Estimated by a model fitted to DFT

{"formula": "ferroelectric orthorhombic HfO₂", "case": "Oᵢ-As_O", "xc": "ML-predicted HSE", "binding energy (positive if they attract) (As_O(-1) + O_i(-2) → As_O–O_i(-3)) [eV]": 0.25}
{"formula": "c-Si", "case": "Niᵢ-P_Si", "xc": "ML-estimated HSE", "binding energy (positive if they attract) (between neutral defects) [eV]": -0.07}
{"formula": "ZB GaAs", "case": "Sc_Ga-Ga_As", "xc": "ML-HSE", "binding energy (positive if they attract) (Ga_As(-1) + Sc_Ga(0) → Ga_As–Sc_Ga(-1)) [eV]": 0.18}
{"formula": "alpha-Al2O3", "sg": "R-3c", "case": "Ag on Al's site next to Zr on Al's site", "xc": "ML-HSE", "binding energy (positive if they attract) (between neutral defects) [eV]": 5.7}